Estimated by a model fitted to DFT

c-BAs, Ga-K pair (GaB–KB) | surrogate DFT-HSE06 | binding energy (energy cost of separating the pair) for neutral pair from neutral constituents 0.35 eV
4H-SiC (P63mc), Se on C's site next to interstitial F | surrogate DFT-HSE06 | binding energy (energy cost of separating the pair) for p-type limit, E_F = E_v -0.65 eV
alpha-Al2O3, C-O pair (C_O–O_i) | ML-predicted DFT-HSE06 | binding energy (energy cost of separating the pair) for C_O^{4+} + O_i^{0} -> (C_O-O_i)^{4+} 3.9 eV
BN (F-43m), interstitial B next to interstitial vanadium (V, which isn't a vacancy) | ML-DFT-HSE06 | binding energy (energy cost of separating the pair) for B_i^{0} + vanadium_i^{0} -> (B_i-vanadium_i)^{0} 4.26 eV
diamond cubic Si (Fd-3m), interstitial H next to interstitial vanadium (V, which isn't a vacancy) | estimated DFT-HSE06 | binding energy (energy cost of separating the pair) for n-type limit, E_F = E_c 1.69 eV
diamond-cubic Ge (Fd-3m), Ga on Ge's site next to Sb on Ge's site | estimated DFT-HSE06 | binding energy (energy cost of separating the pair) for p-type limit, E_F = E_v 0.44 eV
zinc-blende InP (F-43m), Be on In's site next to Re on In's site | estimated DFT-HSE06 | binding energy (energy cost of separating the pair) for p-type limit, E_F = E_v 0.53 eV
2H-WSe2 (P63/mmc), Li-C pair (Li_W–C_i) | ML-predicted DFT-HSE06 | binding energy (energy cost of separating the pair) for Li_W^{2-} + C_i^{1+} -> (Li_W-C_i)^{1-} 3.15 eV
α-GaN, Mn-Zn pair (MnGa–ZnGa) | ML-estimated DFT-HSE06 | binding energy (energy cost of separating the pair) for Mn_Ga^{1-} + Zn_Ga^{1-} -> (Mn_Ga-Zn_Ga)^{2-} -0.48 eV
HfZrO4 (Pc), Cd on Zr's site next to Ta on Zr's site, an ordered alloy | estimated DFT-HSE06 | binding energy (energy cost of separating the pair) for Cd_Zr^{0} + Ta_Zr^{1+} -> (Cd_Zr-Ta_Zr)^{1+} 0.23 eV
rutile SnO2, Ga-S pair (GaSn–SO) | ML-DFT-HSE06 | binding energy (energy cost of separating the pair) for p-type limit, E_F = E_v 2.65 eV
anatase (TiO2), F-P pair (FO–PTi) | surrogate DFT-HSE06 | binding energy (energy cost of separating the pair) for n-type limit, E_F = E_c 0.28 eV
zinc-blende GaP (F-43m), interstitial Mn next to interstitial Na | surrogate DFT-HSE06 | binding energy (energy cost of separating the pair) for neutral pair from neutral constituents 0.56 eV
B4 ZnO, H-Zn pair (H_i–Zn_i) | ML-estimated DFT-HSE06 | binding energy (energy cost of separating the pair) for H_i^{1+} + Zn_i^{2+} + 2 e⁻ -> (H_i-Zn_i)^{1+} -0.23 eV
rutile GeO2 (P42/mnm), C-S pair (CGe–SO) | estimated DFT-HSE06 | binding energy (energy cost of separating the pair) for C_Ge^{0} + S_O^{4+} -> (C_Ge-S_O)^{4+} 2.81 eV
zinc-blende GaAs (F-43m), Sn on Ga's site next to interstitial Cu | ML-estimated DFT-HSE06 | binding energy (energy cost of separating the pair) for p-type limit, E_F = E_v -0.27 eV